Surrogate-model predictions

[surrogate HSE06] bixbyite In2O3 in Ia-3, W on In's site next to interstitial Cr: pair binding energy for W(In)^••• + Cr(i)^× + 2 e⁻ -> (W(In)-Cr(i))^• (> 0 is attractive) = 0.94 eV